Estimates for ideal, clean interfaces

| compound | method | remark | work of separation [J/m²] |
|---|---|---|---|
| Pm-3m TmAu(111) on R-3m Bi2Te3(0001) | ML-predicted r²SCAN+rVV10 | this method failed a lab check: work of separation | 1.85 |
| Y₃Ge₅(011) (Fdd2)/InN(101̄0) (P6₃mc) stack | ML-predicted r²SCAN+rVV10 | this method failed a lab check: work of separation | 1.98 |
| PtGe(001) (Pnma)/BaTiO₃(100) (Amm2) stack | ML-predicted r²SCAN+rVV10 | this method failed a lab check: work of separation | 1.25 |
| ZrTe(101̄1) (P6̄m2)/HoTl(110) (Pm3̄m) stack | ML-predicted r²SCAN+rVV10 | - | 2.15 |
| In(101) deposited on β-silicon nitride-structured Si₃N₄(101̄0) | ML-predicted r²SCAN+rVV10 | this method failed its lab check | 1.01 |
| Pb(110) (Fm3̄m)/CaIn₂P₂(0001) (P6₃/mmc) stack | ML-predicted r²SCAN+rVV10 | this method failed a lab check: work of separation | 1.35 |
| Ni(001) deposited on TiAl-terminated Ti₃AlN(001) | ML-predicted r²SCAN+rVV10 | this method has passed no lab check, and failed one on pairs that react | 4.4 |
| YbIn(100) (Pm3̄m)/BeS(110) (F4̄3m) stack | ML-predicted r²SCAN+rVV10 | this method failed a lab check: work of separation | 0.96 |
| TlCl(110) (Pm3̄m)/Bi₂Te₂S(0001) (R3̄m) stack | ML-predicted r²SCAN+rVV10 | - | 0.3 |
| Ti(0001) (P6₃/mmc)/RuGe(100) (P2₁3) stack | ML-predicted r²SCAN+rVV10 | this method failed a lab check: work of separation | 4.75 |
| Im-3m W(110) on Fddd RuAl2(001) | ML-predicted r²SCAN+rVV10 | this method failed a lab check: work of separation | 4.38 |
| Ag₃Sn(001) (Pmmn)/AgCu₂PS₄(110) (Pmn2₁) stack | ML-predicted r²SCAN+rVV10 | this method failed a lab check: work of separation | 0.64 |